Estimated by a model fitted to DFT

hexagonal molybdenum phosphide (10-11)/cubic Laves phase HfMo2(110) interface
functional: ML-predicted r2SCAN+rVV10
work of separation (WoS): 4.53 J/m2

CrSi2-type tantalum digermanide (0001)/orthorhombic ruthenium diphosphide (010) interface
functional: ML-predicted r2SCAN+rVV10
remark: this method failed a lab check: work of separation
work of separation (WoS): 2.53 J/m2

cubic zinc sulfide (111)A/trigonal calcium iodide (0001) interface
functional: ML-predicted r2SCAN+rVV10
work of separation (WoS): 0.18 J/m2

Fm-3m La(110) on Fm-3m TaN(100)
functional: ML-predicted r2SCAN+rVV10
work of separation (WoS): 2.35 J/m2

tetragonal Hf3Ge(100)/hexagonal titanium(0001) interface
functional: ML-predicted r2SCAN+rVV10
work of separation (WoS): 3.89 J/m2

P4/mmm MnIr(110) on P4/mmm BaNb7O9(001)
functional: ML-predicted r2SCAN+rVV10
work of separation (WoS): 1.82 J/m2

monoclinic tantalum diantimonide (20-1)/rhombohedral NaScO2(10-14) interface
functional: ML-predicted r2SCAN+rVV10
remark: this method failed a lab check: work of separation
work of separation (WoS): 0.41 J/m2

cubic lanthanum monotelluride (100)/cubic boron phosphide (110) interface
functional: ML-predicted r2SCAN+rVV10
remark: this method failed a lab check: work of separation
work of separation (WoS): 1.42 J/m2